Estimates, from a fitted model

For each compound: ML-estimated highest phonon frequency [cm⁻¹]; ML-estimated Young's modulus [GPa]; ML-estimated volume per atom [Å^3]; ML-estimated thermal conductivity [W/(m K)]
LiClO3: 1000 38.6 12.67 1.7
ZrSnO₄: 760 234 11.81 12
LiI0.6Cl0.4: 200 34.0 23.5 1.0
Cs3La3TeCl4O7: 720 42.1 24.0 0.9
Al₂As₂S [#164]: 440 78 20.9 4.3
Ti₀.₉₄Mn₀.₀₆O₂: 830 247 10.73 6.2
ZnSc2WO6: 730 192 11.09 3.5
Na₂Co(TeO₄)₂: 790 100 12.42 2.7